Approximate values from a learned model (not simulated directly)

Calculations on Ba2CoRuO6 (space group P63/mmc) with ML-r2SCANh yield a formation enthalpy of -2.11 eV per atom.
Calculations on Cr3Mo2Pd (space group P4/mmm) with ML-r²SCAN yield a formation enthalpy of 0.11 eV per atom.